| formula | space group | theory | result |
|---|---|---|---|
| Sc2NpO6 | P42/mnm | ML-HSE06 | electronic permittivity 4.46 |
| film of V3Rh on In2AsP(110) | - | ML-r2SCAN | interface energy 0.74 J/m² |